Estimates from a network trained on simulations for known or invented materials (not first-principles results):

Crystal & Symmetry & Method & Remark & Result \\
\hline
rhombohedral Be$_{6}$Cu$_{2}$Pd & No. 166 & ML-r2SCAN+rVV10 & - & estimated bandgap energy 0.00 eV \\
glassy 65.9ZnO·11.7La$_{2}$O$_{3}$·22.3WO$_{3}$ & - & ML-r2SCAN+rVV10 & a learned potential made the glass & formation energy -2.27 eV per atom \\